Surrogate-model predictions

Compound  Theory  Remark  Result
P6/mmm La10Si8O3(10-10) on Pm-3m Sc3InN(100)  ML-estimated r²SCAN+rVV10  -  work of separation (WoS) 2.37 J/m²
Bi(0001) on W2B(101) (CuAl2 structure)  ML-estimated r²SCAN+rVV10  this method has passed no lab check, and failed one on pairs that react  interfacial cleavage energy 1.88 J/m²
CoAl(110) on a SiO2(100) (rutile type) substrate  ML-estimated r²SCAN+rVV10  this method failed a lab check: a work of adhesion's change between two substrates  interfacial cleavage energy 0.44 J/m²
Fm-3m NbC(100) on P-4m2 Si3Ge(110) [diamond structure (100)]  ML-estimated r²SCAN+rVV10  this method failed a lab check: work of separation  work of separation (WoS) 1.39 J/m²
film of Nb2C(100) on TiC(100)  ML-estimated r²SCAN+rVV10  -  work of separation (WoS) 3.24 J/m²
film of Ta5Si3(101) on Mo5Si3(101)  ML-estimated r²SCAN+rVV10  -  work of separation (WoS) 6.01 J/m²
Al(001) on a HfO2(111) (baddeleyite type) substrate  ML-estimated r²SCAN+rVV10  this method failed a lab check: a work of adhesion's change between two substrates  interfacial cleavage energy 1 J/m²
film of VIr3(111) on YbHg(110)  ML-estimated r²SCAN+rVV10  -  work of separation (WoS) 3.04 J/m²
Ca(111) on a scheelite-structured CaMoO4(112) substrate  ML-estimated r²SCAN+rVV10  this method failed a lab check: a work of adhesion's change between two substrates  interfacial cleavage energy 1.55 J/m²
P-3m1 Ta2C(0001) on Fm-3m Pd(111)  ML-estimated r²SCAN+rVV10  -  work of separation (WoS) 5.67 J/m²
CuAu(101) on a N-terminated ε-Fe2N-structured Ta2N(−12−11) substrate  ML-estimated r²SCAN+rVV10  this method has passed no lab check, and failed one on pairs that react  interfacial cleavage energy 2.66 J/m²
film of TaNi3(100) on Mg2Ge(111)  ML-estimated r²SCAN+rVV10  this method failed a lab check: work of separation  work of separation (WoS) 2.03 J/m²